Sr6RhPt (Pmm2)
functional: ML-DFT-HSE06
predicted electronic band gap: 0.00 eV

Ag$_{2}$Fe$_{2}$Se$_{3}$S (Cmcm, no. 63), (101) face, from the bulk band edges
functional: ML-DFT-HSE06
IP: 6.09 eV

Bi(0001) in contact with Si-terminated X1 oxyorthosilicate-type La$_{2}$SiO$_{5}$(010)
functional: ML-r2SCAN+rVV10 with HSE06 band edges
electron barrier height: 2.64 eV

RbIBr$_{2}$ (rubidium dibromoiodide) (P2$_{1}$/c, no. 14)
functional: ML-r2SCAN+rVV10
m$_{h}$*: 3.4 m0